Machine-learning estimates, not calculations

Calculations on monoclinic MoO2(10-1) covered by hexagonal WC(11-20) with ML-predicted r²SCAN+rVV10 yield a work of separation (WoS) of 4.65 J/m².